Estimates, from a fitted model

Columns: ML-estimated band gap [electron volts]; ML-estimated Young's modulus [GPa]; ML-estimated enthalpy of formation [eV/at.]
Zn0.91Mn0.09S | 3.47, 80, -1.0
Bi2N4O13 | 3.64, 36, -0.53
AlLaBa2S5 | 3.57, 67, -2.2
Ba2VYO6 | 2.74, 160, -3.3
In5Zn4CsO12 | 2.80, 140, -1.9
Cd0.75Pb1.25WO5 | 3.55, 71, -1.8
orthorhombic GaBa2SbS5 [Cmc21] | 2.60, 52, -1.5
rhombohedral K4Zn0.25Mg0.75P2 [R-3m] | 1.43, 22, -0.54
SnLi2SrTe4 | 1.13, 29, -1.0
VTa3P2O15 | 3.42, 150, -2.8
Sn3La2BaO10 | 3.90, 200, -2.8
Zn0.3Ga0.8P0.7S0.2 | 2.15, 120, -0.61
monoclinic KPS3 [P21/c] | 2.88, 18, -0.8
Ho6Li3S10I | 2.82, 74, -2.1
monoclinic KRb2O3H3 [P21/m] | 5.31, 28, -1.5
SnSiSe | 0.79, 62, -0.29
Cd0.9Cr0.1Br2 | 3.59, 26, -1.0
hexagonal Mn2Ca2As2O [P63/mmc] | 1.00, 100, -1.5
Li3Gd2CsSe5 | 2.39, 52, -1.8
BaZrS1.4Se1.6 | 1.46, 75, -2.0
La3Ag0.205SnBi0.615S7 | 1.93, 69, -1.7
Ca0.3Cd0.7Se | 2.32, 45, -1.1
Rh2S2.7O0.3 | 0.77, 160, -0.56
Ga2Ag2SiSe6 | 2.33, 50, -0.56